| formula | symmetry | theory | result |
|---|---|---|---|
| NiPtTe4 | P2/m | ML-r²SCAN+rVV10 | Drude plasma energy ħΩ_p 4.16 eV |
| Pt2 Ru1 V1 | P4/mmm | ML-r²SCAN | Drude plasma energy ħΩ_p 5.37 eV |
| Ba1 Fe2 La1 O6 | P4/mmm | ML-r²SCAN+U | Drude plasma energy ħΩ_p 2.64 eV |
| Fe2 Pt1 Rh6 | C2/m | ML-r²SCAN | Drude plasma energy ħΩ_p 3.50 eV |
| Mg2PdIn5 | Cmcm | ML-r²SCAN | Drude plasma energy ħΩ_p 5.63 eV |
| Ba8 La2 Ni1 | C2/m | ML-r²SCAN+rVV10 | Drude plasma energy ħΩ_p 1.28 eV |
| Ca8 Si1 Zn2 | C2/m | ML-r²SCAN | Drude plasma energy ħΩ_p 2.10 eV |
| Co2S8Zn | Pmmm | ML-r²SCAN | Drude plasma energy ħΩ_p 2.11 eV |
| La5 N3 Ni1 | P6_3/mcm | ML-r²SCAN | Drude plasma energy ħΩ_p 2.63 eV |
| Zr4NbMn5 | P4/mmm | ML-r²SCAN | Drude plasma energy ħΩ_p 3.69 eV |
| Tb3PdO | Cmcm | ML-r²SCAN | Drude plasma energy ħΩ_p 2.48 eV |
| Y2MgCu2 | Cmmm | ML-r²SCAN | Drude plasma energy ħΩ_p 4.21 eV |
| As8 Cu5 Sm4 | Amm2 | ML-r²SCAN | Drude plasma energy ħΩ_p 4.08 eV |
| Fe2 Mn1 | Fd-3m | ML-r²SCAN | Drude plasma energy ħΩ_p 4.03 eV |
| In5 Rh3 Y2 | Cmc2_1 | ML-r²SCAN | Drude plasma energy ħΩ_p 3.21 eV |
| Bi4 Lu3 O2 Se7 | P6_3/mmc | ML-r²SCAN+D4, from the Fermi surface | mean plasma frequency 2.38 eV |
| AlV3CrAgRh | I4/m | ML-r²SCAN | Drude plasma energy ħΩ_p 2.27 eV |
| Ca1 Rh6 Sc5 | Immm | ML-r²SCAN | Drude plasma energy ħΩ_p 4.70 eV |
| Co4 Ga1 Pt1 | Cmmm | ML-r²SCAN | Drude plasma energy ħΩ_p 5.50 eV |
| Mo3 Rh1 Ti4 | Pmmm | ML-r²SCAN | Drude plasma energy ħΩ_p 5.77 eV |
| Al1 La14 Sc1 | P4/mmm | ML-r²SCAN | Drude plasma energy ħΩ_p 2.73 eV |
| Ge2 Mn1 Sr2 | C2/m | ML-r²SCAN | Drude plasma energy ħΩ_p 0.78 eV |
| Mn1 Pt3 Zn4 | P4/mmm | ML-r²SCAN | Drude plasma energy ħΩ_p 5.35 eV |
| Ca14 Hf3 Sr7 Y8 | P4mm | ML-r²SCAN | Drude plasma energy ħΩ_p 1.44 eV |